Machine-learning estimates, not calculations

## Ni3B(001) (Pnma)/Li(100) (Im-3m)
ML-estimated r2SCAN+rVV10 results
separation work: 2.8 J/m2

## In(101) on LiYF4(101) (scheelite structure)
ML-estimated r2SCAN+rVV10 results
remark: this method failed a lab check: a work of adhesion's change between two substrates
ideal work of separation (W_sep): 0.3 J/m2

## BiVO4(010) (C2/c)/Li3As(0001) (P63/mmc)
ML-estimated r2SCAN+rVV10 results
separation work: 1.1 J/m2

## interface between Ta(110) and Ta2O5(111) (B-type pentoxide type)
ML-estimated r2SCAN+rVV10 results
remark: this method failed a lab check: a work of adhesion's change between two substrates
ideal work of separation (W_sep): 2.3 J/m2

## Hf5Te4(110) (I4/m)/In2S3(001) (I41/amd)
ML-estimated r2SCAN+rVV10 results
remark: this method failed a lab check: work of separation
separation work: 1 J/m2

## Hf(10-10) (P63/mmc)/SmRh(110) (Pm-3m)
ML-estimated r2SCAN+rVV10 results
separation work: 3.4 J/m2

## P63/mmc AgCoO2(0001) on P2/c YTaO4(001)
ML-estimated r2SCAN+rVV10 results
separation work: 1 J/m2

## TaIr3(100) (Pm-3m)/Ag(100) (Fm-3m)
ML-estimated r2SCAN+rVV10 results
separation work: 3.5 J/m2

## P4/nmm ZrSiSe(001) on R-3c InF3(10-14)
ML-estimated r2SCAN+rVV10 results
remark: this method failed a lab check: work of separation
separation work: 0.6 J/m2

## PbSe(100) (Fm-3m)/ZnAl2Te4(100) (I-4)
ML-estimated r2SCAN+rVV10 results
separation work: 0.2 J/m2

## interface between Ir(111) and TaB(101) (CrB type)
ML-estimated r2SCAN+rVV10 results
remark: this method has passed no lab check, and failed one on pairs that react
ideal work of separation (W_sep): 5.2 J/m2

## YAg(110) (Pm-3m)/Ga4GeO8(20-1) (C2/m)
ML-estimated r2SCAN+rVV10 results
remark: this method failed a lab check: work of separation
separation work: 1.3 J/m2